amorphous Mg$_{0.4}$Hf$_{0.4}$La$_{0.2}$O$_{1.5}$ | ML-r2SCAN+rVV10 (remark: a learned potential made the glass) | density ρ: 6.78 g cm⁻³
amorphous In$_{0.84}$Hf$_{0.1}$Zn$_{0.06}$O$_{1.52}$ | ML-r2SCAN+rVV10 (remark: a learned potential made the glass) | density ρ: 7.14 g cm⁻³